This document contains no calculations or measurements, only machine-learned estimates of what each named method would give. Some random noise has been added.

For the Ni3Sn4/Ge(110) interface with the S_i defect (remark: an idealized interface), estimated DFT-r2SCAN gives the segregation energy (energy change on moving the dopant from inside the semiconductor to its most stable interface site) as -3.1 eV.
What does estimated DFT-r2SCAN give for the relaxed separation work of Au(111) bonded to ZrO2(001) (baddeleyite structure) with an amount of Mn equivalent to 1.10 ML in between (remark: not checked against measurements)? 1.7 J/m^2.
What does estimated r2SCAN+rVV10 give for the relaxed separation work (lower of the values for leaving the impurity on the film or on the substrate) of the Sb(0001)-on-Pd2Si(11-21) (Fe2P type) interface carrying B at an areal density of 12.2 nm^-2 (remark: this method has passed no lab check, and failed one on pairs that react)? 0.52 J/m^2.
System: the defect in diamond cubic silicon made by adding interstitial Ag to a complex of one vacancy and one B on adjoining lattice sites; functional: estimated DFT-HSE06; attachment energy (one extra neutral interstitial joining a neutral cluster, positive if bound): 4.7 eV.
At the estimated DFT-HSE06 level, the interstitial trapping energy (energy before capture minus energy after, neutral charge states throughout) for the complex formed when interstitial F joins a vacant site bordered by four In in substitutional positions in Si (silicon) is about 2.27 eV.
Q: What is the estimated DFT-r2SCAN impurity-modified work of separation for an overlayer of Ta(110) on YOF(0001) (rhombohedral oxyfluoride type) with 8.1 atoms of Ti per square nanometre at the buried interface (remark: not checked against measurements)? A: 1.3 J/m^2.
If you need the attachment energy (one extra neutral interstitial joining a neutral cluster, positive if bound) for the Se3V cluster in diamond cubic Si (Fd-3m) after capturing the Ta_i defect, estimated DFT-HSE06 gives 1.9 eV.
Going by estimated DFT-HSE06, the trap binding energy (last interstitial only, all species neutral, positive if trapped) for an extra Ni atom between lattice sites trapped by a single S2V defect in Si should be about 1.9 eV.
Turning to a single Bi atom replacing Si at the boundary between Si(111) and a film of BaGe (remark: an idealized interface), the estimated DFT-r2SCAN segregation energy per atom (most stable interface position minus a position inside the semiconductor) amounts to -1.53 eV.
If estimated r2SCAN+rVV10 is used for Zn(0001) on LiGaO2(100) (β-NaFeO2 type) with N at 6.3 atoms per nm² between them (remark: this method failed a lab check: a work of adhesion's change between two substrates), the resulting relaxed work of separation is about 0.9 J/m^2.
According to estimated r2SCAN+rVV10, the relaxed work of adhesion for Ir(001) on Li2SiO3(100) (lithium metasilicate type) with 11.4 atoms/nm² of N trapped beneath the film (remark: this method failed a lab check: a work of adhesion's change between two substrates) equals about 0.41 J/m^2.
For the Ga0.7La0.3O1.5/Si(001) heterointerface hosting a single C atom replacing Si (remark: an idealized interface; a learned potential made the glass), estimated DFT-r2SCAN gives the dopant segregation energy as about -0.8 eV.
The binding energy (positive if they attract) (between neutral defects) for Zn substituting for Al neighboring Sb substituting for As in zinc-blende AlAs, according to estimated DFT-HSE06, is about 0.2 eV.
The estimated DFT-HSE06 result for the Eb (energy released on pairing) for neutral defects of Ca on Si's site next to O on Ge's site in zinc-blende SiGe (F-43m, an ordered alloy) is 3.46 eV.
Applied to the Cr(110)/Ta2C(0001) (anti-CdI2 type) interface after the addition of 1.1e15 O atoms per square centimetre (remark: this method has passed no lab check, and failed one on pairs that react), estimated r2SCAN+rVV10 gives the relaxed separation work as about 2.0 J/m^2.
Method: estimated DFT-HSE06; property: binding energy of the added interstitial; structure: a vacancy whose nearest neighbours include three Be in diamond cubic silicon after capturing interstitial Zn (remark: all defects neutral); value: 3.47 eV.
Q: What is the estimated DFT-HSE06 complex binding energy (energy released on pairing) for neutral defects for the tantalum–carbon complex (Ta_i–C_O) in bixbyite In2O3 (Ia-3)? A: 3.7 eV.
The Eb (neutral pair from neutral constituents, > 0 is attractive) for the Co_i-Al_Si complex in zincblende SiGe (long-range-ordered alloy), according to estimated DFT-HSE06, is about 1.4 eV.
